{"formula": "orthorhombic Ca1 Cl1 O2 Sb1", "sg": "Cmcm", "xc": "ML-r2SCAN+rVV10", "electron effective mass m* [m_0]": 0.8}